Surrogate-model predictions

At the estimated HSE level, Se on N's site next to Sr on Si's site in β-Si3N4 (P63/m) (remark: shallow levels aren't counted) shows a transition level (−/3−) below Ec of 0.18 eV. According to surrogate HSE, Ca on La's site next to interstitial Cl in rhombohedral LaAlO3 (R-3c) (remark: shallow levels aren't counted) has a donor level (+/0) below Ec of 4.67 eV. At the ML-estimated HSE level, the V(O)–Cr(i) pair in wurtzite BeO (remark: shallow levels aren't counted) shows a transition level (0/2−) below Ec of 2.22 eV. According to surrogate HSE, the Mn(Ti)–Fe(i) pair in anatase (TiO2) (remark: shallow levels aren't counted) has a double donor level (2+/+) below Ec of 1.57 eV. At the ML-predicted HSE level, Si on Ge's site next to interstitial Cr in diamond-cubic Ge (Fd-3m) (remark: shallow levels aren't counted) shows a donor level (+/0) below Ec of 0.05 eV. According to ML-HSE, the Lu(B)–Y(B) pair in B1 N1 (#216) (remark: shallow levels aren't counted) has an acceptor level (0/−) below Ec of 0.03 eV. At the ML-predicted HSE level, N on O's site next to interstitial Co in monoclinic ZrO2 (P21/c) (remark: shallow levels aren't counted) shows an acceptor level (0/−) below Ec of 0.94 eV. According to ML-HSE, Li on Y's site next to Sb on Y's site in cubic Y2O3 (Ia-3) (remark: shallow levels aren't counted) has a transition level (2−/4−) below Ec of 0.39 eV. At the ML-estimated HSE level, the Mg(Hf)–P(Si) pair in hafnon (HfSiO4) (remark: shallow levels aren't counted) shows a transition level (−/3−) below Ec of 0.96 eV. At the ML-estimated HSE level, the Mo(In)–S(O) pair in bixbyite In2O3 (remark: shallow levels aren't counted) shows a double donor level (2+/+) below Ec of 0.49 eV. At the ML-estimated HSE level, the Be(Ce)–Cl(O) pair in ceria (CeO2) (remark: shallow levels aren't counted) shows a double acceptor level (−/2−) below Ec of 0.06 eV. At the ML-estimated HSE level, Ag on Zn's site next to P on O's site in wurtzite ZnO (P63mc) (remark: shallow levels aren't counted) shows a double acceptor level (−/2−) below Ec of 0.07 eV. According to surrogate HSE, the Zn(Ga)–F(i) pair in CuAu-I ordered InGaAs2 (#115) (ordered alloy) (remark: shallow levels aren't counted) has a transition level (0/2−) below Ec of 0.14 eV.